Machine-learning estimates, not calculations

Within estimated r²SCAN+rVV10, the Be(0001)/BiO2(111) interface (remark: this method failed a lab check: work of separation) is found to have a work of separation W_sep of 5.23 J/m^2.

Within estimated r²SCAN+rVV10, P6/mmm NbB2(10-11) on R-3m Bi2Te3(0001) (remark: this method failed a lab check: work of separation) is found to have a work of separation W_sep of 0.72 J/m^2.

Within estimated r²SCAN+rVV10, AgMg(110) on Y2Si2O7(110) (thortveitite structure) (remark: this method failed a lab check: a work of adhesion's change between two substrates) is found to have a work of separation W_sep of 1.05 J/m^2.

Within estimated r²SCAN+rVV10, the TbAs(100)/Cu3VSe4(100) interface (remark: this method failed a lab check: work of separation) is found to have a work of separation W_sep of 1.04 J/m^2.

R3m GeTe(11-20) on R-3m B6P(10-11) was studied in estimated r²SCAN+rVV10, where its work of separation W_sep equals 2.44 J/m^2.

the Ni3Se2(10-11)/TiO2(100) (P42/mnm) interface was studied in estimated r²SCAN+rVV10 (remark: this method failed a lab check: work of separation), where its work of separation W_sep equals 0.5 J/m^2.

the Y5Si3(10-10)/Sn(101) interface was studied in estimated r²SCAN+rVV10, where its work of separation W_sep equals 2.33 J/m^2.

the TeO2(100)/Li2Te(111) interface was studied in estimated r²SCAN+rVV10, where its work of separation W_sep equals 1.12 J/m^2.